| formula | method | remark | result |
|---|---|---|---|
| amorphous Si0.6Al0.4O1.8 on monolayer WSe2 | ML-r2SCAN with hybrid band edges | a learned potential made the glass; this method failed a lab check | conduction band offset E_c(Si0.6Al0.4O1.8) − E_c(WSe2) 1.87 eV |
| a-Ta0.7Si0.3O2.35/monolayer tungsten diselenide interface | ML-r2SCAN with hybrid band edges | a learned potential made the glass; this method failed a lab check | conduction band offset E_c(Ta0.7Si0.3O2.35) − E_c(WSe2) 0.33 eV |
| amorphous Hf0.9Sc0.1O1.95 on monolayer WSe2 | ML-r2SCAN with hybrid band edges | a learned potential made the glass; this method failed a lab check | conduction band offset E_c(Hf0.9Sc0.1O1.95) − E_c(WSe2) 1.58 eV |
| amorphous Al0.7Sn0.3O1.65 on Si | ML-r2SCAN with hybrid band edges, after melting in r2SCAN | this method failed a lab check | conduction band offset E_c(Al0.7Sn0.3O1.65) − E_c(Si) -0.02 eV |
| a-Al0.6Sr0.4O1.3/InAlAs2 interface | ML-r2SCAN with hybrid band edges | a learned potential made the glass; this method failed a lab check | conduction band offset E_c(Al0.6Sr0.4O1.3) − E_c(InAlAs2) 1.83 eV |
| amorphous Y0.8Ti0.2O1.6 on Ge7Sn | ML-r2SCAN with hybrid band edges | a learned potential made the glass; this method failed a lab check | conduction band offset E_c(Y0.8Ti0.2O1.6) − E_c(Ge7Sn) 2.82 eV |
| a-HfSiO4/InGaAs2 interface | ML-r2SCAN with hybrid band edges | a learned potential made the glass; this method failed a lab check | conduction band offset E_c(HfSiO4) − E_c(InGaAs2) 3.70 eV |
| a-Sc0.7Ba0.3O0.82N0.35/monolayer tungsten disulfide interface | ML-r2SCAN with hybrid band edges | a learned potential made the glass; this method failed a lab check | conduction band offset E_c(Sc0.7Ba0.3O0.82N0.35) − E_c(WS2) 2.42 eV |
| amorphous Nd0.9Ga0.1O1.5 on 4H-SiC | ML-r2SCAN with hybrid band edges | a learned potential made the glass; this method failed a lab check; 4f levels left out | conduction band offset E_c(Nd0.9Ga0.1O1.5) − E_c(4H-SiC) -0.17 eV |
| a-Lu0.8Mg0.2S1.54N0.17/gallium nitride interface | ML-r2SCAN with hybrid band edges | a learned potential made the glass; this method failed a lab check | conduction band offset E_c(Lu0.8Mg0.2S1.54N0.17) − E_c(GaN) 1.05 eV |
| amorphous Ba0.6Ta0.4Se1.6 on monolayer WS2 | ML-r2SCAN with hybrid band edges | a learned potential made the glass; this method failed a lab check | conduction band offset E_c(Ba0.6Ta0.4Se1.6) − E_c(WS2) 1.61 eV |
| amorphous SrO on Ge | ML-r2SCAN with hybrid band edges | a learned potential made the glass; this method failed a lab check | conduction band offset E_c(SrO) − E_c(Ge) 1.66 eV |
| amorphous Sm2O3 on InGaAs2 | ML-r2SCAN with hybrid band edges | a learned potential made the glass; this method failed a lab check; 4f levels left out | conduction band offset E_c(Sm2O3) − E_c(InGaAs2) 2.33 eV |
| a-Mg0.7Zr0.3O1.3/silicon interface | ML-r2SCAN with hybrid band edges | a learned potential made the glass; this method failed a lab check | conduction band offset E_c(Mg0.7Zr0.3O1.3) − E_c(Si) 1.61 eV |
| a-Ga0.7Lu0.3O1.5/silicon interface | ML-r2SCAN with hybrid band edges | a learned potential made the glass; this method failed a lab check | conduction band offset E_c(Ga0.7Lu0.3O1.5) − E_c(Si) 0.12 eV |
| amorphous Zr0.9Ge0.1O1.71N0.19 on SiGe3 | ML-r2SCAN with hybrid band edges | a learned potential made the glass; this method failed a lab check | conduction band offset E_c(Zr0.9Ge0.1O1.71N0.19) − E_c(SiGe3) 1.57 eV |
| a-Ga0.6Y0.4O1.5/indium phosphide interface | ML-r2SCAN with hybrid band edges | a learned potential made the glass; this method failed a lab check | conduction band offset E_c(Ga0.6Y0.4O1.5) − E_c(InP) 1.40 eV |
| a-Hf0.8La0.2O1.38N0.35/monolayer molybdenum ditelluride interface | ML-r2SCAN with hybrid band edges | a learned potential made the glass; this method failed a lab check | conduction band offset E_c(Hf0.8La0.2O1.38N0.35) − E_c(MoTe2) 2.06 eV |
| a-Al0.8B0.2O0.91N0.39/4H-SiC interface | ML-r2SCAN with hybrid band edges | a learned potential made the glass; this method failed a lab check | conduction band offset E_c(Al0.8B0.2O0.91N0.39) − E_c(4H-SiC) 1.05 eV |
| a-Ta2O5/Si3Ge interface | ML-r2SCAN with hybrid band edges | a learned potential made the glass; this method failed a lab check | conduction band offset E_c(Ta2O5) − E_c(Si3Ge) 0.79 eV |
| amorphous AlScO3 on InGaSb2 | ML-r2SCAN with hybrid band edges | a learned potential made the glass; this method failed a lab check | conduction band offset E_c(AlScO3) − E_c(InGaSb2) 3.13 eV |
| a-Sm2O3/In2AsP interface | ML-r2SCAN with hybrid band edges | a learned potential made the glass; this method failed a lab check; 4f levels left out | conduction band offset E_c(Sm2O3) − E_c(In2AsP) 2.49 eV |
| a-Zr0.6Mg0.4O1.6/silicon interface | ML-r2SCAN with hybrid band edges | a learned potential made the glass; this method failed a lab check | conduction band offset E_c(Zr0.6Mg0.4O1.6) − E_c(Si) 1.47 eV |
| a-Si0.7Ge0.3O2/SiGe interface | ML-r2SCAN with hybrid band edges | a learned potential made the glass; this method failed a lab check | conduction band offset E_c(Si0.7Ge0.3O2) − E_c(SiGe) 2.63 eV |